# Surrogate-model predictions for real and hypothetical materials

| Compound | Symmetry | Case | Theory | Remark | Result |
|---|---|---|---|---|---|
| PtTe2–1L ZrSe2 interface | - | - | ML-r2SCAN+rVV10 with HSE06 band edges | this method failed a lab check | Schottky barrier height for electrons 0.2 eV |
| P-62m CaP(10-10)/Pm-3m BaZrO3(100) heterojunction | - | - | ML-r2SCAN+rVV10 with HSE06 band edges | - | valence-band edge of the film above that of the substrate 3.7 eV |
| LiB8N8 | P3m1 | neutral N vacancy defect, N-rich conditions | ML-r²SCAN | - | formation energy E_f 5.4 eV |
| crystalline Nb3AlN4 on top of Al2O3, interfacial oxygen 7 nm⁻² | - | - | ML-r²SCAN | a learned potential made the glass; this method failed a lab check | effective metal work function 5.2 eV |
| YBS3O12 | C2/c | Eu on the Y site | ML-DD-RSH-CAM | further charges may be stable | ε(0/1-) − Ev 5.0 eV |
| SnFeBiSrO6 | P-1 | - | ML-r2SCAN+U, with HSE06's ε∞ | - | static dielectric constant ε0 27 |
| PtTe–1L WSi2N4 interface | - | - | ML-r2SCAN+rVV10 with HSE06 band edges | this method failed a lab check | Schottky barrier height for electrons 1.7 eV |
| RhTe2–1L HfS2 interface | - | - | ML-r2SCAN+rVV10 | - | work per unit area to rigidly separate the interface 0.3 J/m2 |
| double perovskite TiMgLa2O6 | - | interstitial Br atom | an ML model of the study of a defect (r2SCAN, against HSE06's band edges) | further charges may be stable | mid-gap defect formation energy in the most favourable chemical-potential limit 7.2 eV |
| hafnium oxide HfO2 | Pbca | (100) facet | ML-r²SCAN | - | IP 7.4 eV |
| Mn2ZrO4 | Imma | (001) surface | ML-RPBE | - | Cl adsorption energy (RPBE) -0.8 eV |
| AcCoPt2 intermetallic | I4/mmm | (107) facet | ML-GGA-PBEsol | - | surface formation energy 1.1 J/m2 |